triclinic C26H6F4N4P4 [P-1] was studied in ML-r2SCAN+rVV10, where its m_e* equals 2.23 mₑ.